{"formula": "F in Al at 650 K", "xc": "ML-r²SCAN", "free energy of segregation to grain boundaries [eV]": -0.74}
{"formula": "Hf(0001) on BaO-ended BaZrO3(001) (cubic perovskite structure)", "xc": "ML-r²SCAN+rVV10", "remark": "this method failed a lab check", "work of separation [J/m²]": 1.23}
{"formula": "K0.5Na0.5TaO3/PbHf0.75Ti0.25O3 on Sr0.5Pb0.5HfO3(001)", "xc": "an ML model of a dielectric-dependent hybrid+SOC", "remark": "this method failed a lab check", "hole barrier from the first layer into the second [eV]": -0.76}
{"formula": "rhombohedral PtCoO2(01-12)/monoclinic Lu2Si2O7(110) Schottky contact, lattice match 2", "xc": "ML-r²SCAN+rVV10 with HSE06 band edges", "remark": "this method failed a lab check", "electron barrier [eV]": 3.33}
{"formula": "Hf3Al9SiNi2", "sg": "P4/mmm", "xc": "ML-r²SCAN", "plasma frequency [eV]": 4.11}
{"formula": "calcium hafnate", "sg": "P-31c", "case": "Hf and Ca on each other's sites, charge: 0", "xc": "ML-r²SCAN", "energy to exchange two nearby atoms [eV]": 1.69}
{"formula": "Ti(N2H4)(SO4)", "sg": "P-1", "xc": "ML-r²SCAN", "mean electron mass [m_e]": 6.0}
{"formula": "rhombohedral YOF(0001) covered by tetragonal LaSF(001)", "xc": "ML-r²SCAN+rVV10 with HSE06 band edges", "valence offset (film less substrate) [eV]": 1.26}